Machine-learning estimates, not calculations

With ML-r2SCAN+rVV10, we obtain for GaN(110) [F-43m] deposited on ZnTiO₃(10-14) [R-3] an interface separation energy of 1.02 J/m2. With ML-r2SCAN+rVV10, we obtain for MgGeP₂(001) [I-42d] deposited on BaZnF₄(110) [Cmc2₁] an interface separation energy of 1.26 J/m2. With ML-r2SCAN+rVV10, we obtain for PdAs₂(110) [Pa-3] deposited on HoTl(110) [Pm-3m] an interface separation energy of 2.29 J/m2. Calculations on Fm-3m Co2MnSi(111) on Cmcm Zr3AlN(001) with ML-r2SCAN+rVV10 yield an interface separation energy of 4.02 J/m2. With ML-r2SCAN+rVV10, we obtain for ZrSi(010) [Cmcm] deposited on Th₂N₂Te(101) [I4/mmm] (remark: this method failed a lab check: work of separation) an interface separation energy of 0.93 J/m2. With ML-r2SCAN+rVV10, we obtain for CdAs₂(100) [I4₁22] deposited on Li₂PdO₂(001) [Immm] an interface separation energy of 0.47 J/m2. With ML-r2SCAN+rVV10, we obtain for TbAs(100) [Fm-3m] deposited on SrN₆(011) [Fddd] (remark: this method failed a lab check: work of separation) an interface separation energy of 0.5 J/m2. With ML-r2SCAN+rVV10, we obtain for Ba(110) on ZrSi(111) (FeB structure) (remark: this method has passed no lab check, and failed one on pairs that react) a work of interfacial separation per unit area of 1.53 J/m2. Calculations on P42/n Nb3Si(100) on Fm-3m Pt(100) with ML-r2SCAN+rVV10 yield an interface separation energy of 5.69 J/m2. With ML-r2SCAN+rVV10, we obtain for YIr₂(111) [Fd-3m] deposited on Pt₂Te₃(0001) [R-3m] an interface separation energy of 2.04 J/m2. Calculations on FeNi₃(100) [Pm-3m] deposited on NbB(010) [Cmcm] with ML-r2SCAN+rVV10 yield an interface separation energy of 4.77 J/m2. Calculations on W(110) on In2O3(01−12) (corundum structure) with ML-r2SCAN+rVV10 (remark: this method failed a lab check: a work of adhesion's change between two substrates) yield a work of interfacial separation per unit area of 3.06 J/m2. Calculations on BAs(110) [F-43m] deposited on CaZrO₃(100) [Pnma] with ML-r2SCAN+rVV10 yield an interface separation energy of 1.24 J/m2. With ML-r2SCAN+rVV10, we obtain for NbIr(101) [P4/mmm] deposited on MoN(10-11) [P6₃mc] an interface separation energy of 4.2 J/m2. Calculations on YB₂(11-20) [P6/mmm] deposited on As₂Te₃(001) [C2/m] with ML-r2SCAN+rVV10 (remark: this method failed a lab check: work of separation) yield an interface separation energy of 2.06 J/m2. Calculations on Ni₂Ge(001) [Pnma] deposited on SrWO₄(001) [I4₁/a] with ML-r2SCAN+rVV10 (remark: this method failed a lab check: work of separation) yield an interface separation energy of 1.01 J/m2. Calculations on IrO₂(100) [P4₂/mnm] deposited on Pb(111) [Fm-3m] with ML-r2SCAN+rVV10 yield an interface separation energy of 1.85 J/m2. Calculations on Co₂B(211) [I4/mcm] deposited on RbAlF₄(001) [P4/mbm] with ML-r2SCAN+rVV10 (remark: this method failed a lab check: work of separation) yield an interface separation energy of 0.22 J/m2. Calculations on ScAs(100) [Fm-3m] deposited on GaAs(110) [F-43m] with ML-r2SCAN+rVV10 (remark: this method failed a lab check: work of separation) yield an interface separation energy of 0.85 J/m2. Calculations on I-42d ZnGeP2(110) on Fm-3m NaCl(110) with ML-r2SCAN+rVV10 yield an interface separation energy of 0.65 J/m2. Calculations on CuZn(110)/TiC(110) with ML-r2SCAN+rVV10 (remark: this method has passed no lab check, and failed one on pairs that react) yield a work of interfacial separation per unit area of 3.31 J/m2. Calculations on VB₂(10-11) [P6/mmm] deposited on ScAlO₃(100) [Pnma] with ML-r2SCAN+rVV10 (remark: this method failed a lab check: work of separation) yield an interface separation energy of 1.21 J/m2. Calculations on Ti₂AlN(0001) [P6₃/mmc] deposited on ZrO₂(111) [Fm-3m] with ML-r2SCAN+rVV10 (remark: this method failed a lab check: work of separation) yield an interface separation energy of 2.46 J/m2. With ML-r2SCAN+rVV10, we obtain for P63/mmc InGaO3(0001) on R-3m Ba3V2O8(0001) an interface separation energy of 0.62 J/m2.